Approximate values from a learned model (not first-principles results)

Within ML-r2SCAN+rVV10, BKSe2 [C2/c] (at 300 K) is found to have a c-axis phonon thermal conductivity kph of 1.49 W/mK. the Ca-Ti-Nb-Ga compound Ca16TiNb3Ga12 [I-43m] was studied in ML-r2SCAN meta-GGA, where its ρ_calc equals 3.69 g/cc. Within ML-r2SCAN+rVV10, Ga2H32K2N2O2Si16 [P-1] is found to have a spacing of the two lowest CBs of 0.18 eV. Within ML-r2SCAN meta-GGA, Ca2CF [R-3m] is found to have a reflectance dip wavelength of 484 nm. Th3SnO8 [P1] was studied in ML-r2SCAN meta-GGA, where its optical anisotropy Δn equals 0.040. Rh4Ag3 [I4/mmm] was studied in ML-r2SCAN meta-GGA, where its universal anisotropy factor AU equals 0.70. CaIrSi (calcium iridium silicide) [Pm] was studied in ML-r2SCAN meta-GGA, where its minimum reflectance of the dip equals 40.2 %. As2Sb3TeY6 [C2/m] was studied in ML-r2SCAN meta-GGA, where its lightness (L*) equals 66.4. Within ML-r2SCAN+rVV10, BaSrRhAs (barium strontium rhodium arsenide) [Amm2] is found to have a ρλ figure of merit along the worst transport axis of 468 ×10⁻¹⁶ Ω m². Within ML-r2SCAN meta-GGA, Ti6RhS5 (titanium rhodium sulfide) [C2/m] is found to have a solar-weighted absorptance of an optically thick sample of 41.4 %. TiNi7O12 (titanium nickel oxide) [Im-3] was studied in ML-r2SCAN meta-GGA, where its Fermi-level spin polarization magnitude equals 100.0 %. Within ML-r2SCAN with HSE06 band edges, an iron-on-copper substitution (Fe_Cu) in CaCu2O4 (calcium copper oxide) [I41/a] (remark: further charges may be stable) is found to have a (0/+) thermodynamic transition level below the conduction band edge of 0.73 eV. Within ML-r2SCAN meta-GGA, the Ta-Rh-Cr compound Ta4Rh3Cr [P4/mmm] is found to have an Im ε_inter at ħω = 1.25 eV of 30.5. Within ML-r2SCAN meta-GGA, the AgAsO4Zn(010) surface [P21/c] is found to have a height of occupied surface states above the valence-band maximum (VBM) of 0.240 eV. Within ML-r2SCAN+rVV10 shifted to the HSE06 gap, Br2Ga2MgSe2 [Cm] is found to have a birefringence (λ = 589 nm) of 0.118. the La-Ag-In-Ga compound LaAg2InGa [Imm2] was studied in ML-r2SCAN meta-GGA, where its visible transmittance T_vis at a film thickness of 10 nm equals 30.4 %. Within ML-r2SCAN meta-GGA, the Y-Ho-Pt compound YHo2Pt [R3m] (remark: 4f levels left out) is found to have a bandgap calculated with spin–orbit coupling (SOC) of 0.00 eV. the Ni-Ag-Bi compound Ni6AgBi2 [C2/m] was studied in ML-r2SCAN meta-GGA, where its formation energy per atom including spin-orbit coupling equals 0.16 eV atom⁻¹. Within ML-r2SCAN meta-GGA, Zr3Ni3Sb [Cmcm] is found to have a reflectivity (633 nm) of 53.9 %. Hf(0001) bonded to B-type pentoxide-type Ta2O5(100) was studied in ML-r2SCAN+rVV10 (remark: this method failed a lab check), where its wetting angle equals 69 degrees. Within ML-r2SCAN+U, Sn3Mn2IrO9 (tin manganese iridium oxide) [P-3m1] is found to have an rms Fermi velocity ⟨v_F²⟩^(1/2) of 1.79 ×10⁵ m/s. Within ML-r2SCAN meta-GGA, Sc5NiTe2 (scandium nickel telluride) [Pbam] is found to have a ρλ figure of merit along the worst transport axis of 52 ×10⁻¹⁶ Ω m². C18H14ClNO2 [P21] was studied in ML-r2SCAN+rVV10, where its elastic constant C44 equals 5.1 GPa. Within ML-r2SCAN meta-GGA, Fe2Te3Se [Pm] is found to have an elastic constant C11 of 80 GPa. AsBa2CaSb [Cmc21] was studied in ML-r2SCAN+rVV10 and r2SCAN, where its effective g33 along the optimum direction equals 46 mV m/N. Within ML-r2SCAN+SOC, BaSr2PbCl8 (barium strontium lead chloride) [I4/mmm] is found to have a spin-splitting parameter α of the conduction band of 0.0000 eV Å. Within ML-r2SCAN meta-GGA, the Hf-Zr-Co compound Hf2ZrCo3 [P-3m1] is found to have a minimum plasma frequency of 4.19 eV. Within ML-r2SCAN meta-GGA, the Y-Zn-In compound Y14ZnIn [P4/mmm] is found to have an Im ε_inter at ħω = 0.5 eV of 67. B3PdScSn6 [P1] was studied in ML-r2SCAN meta-GGA, where its lowest plasmon frequency equals 15.3 eV. the Rh-Hg-Sn compound Rh5HgSn6 [P4/mmm] was studied in ML-r2SCAN meta-GGA, where its visible transmittance T_vis at a film thickness of 10 nm equals 26.6 %. Within ML-r2SCAN meta-GGA, Hf4In4Nb3Ni3PdZn [R-3m] is found to have a ρλ figure of merit along the worst transport axis of 47.3 ×10⁻¹⁶ Ω m². Y2ONBr [I-4m2] was studied in ML-r2SCAN+rVV10, where its splitting of the top two valence bands equals 0.332 eV.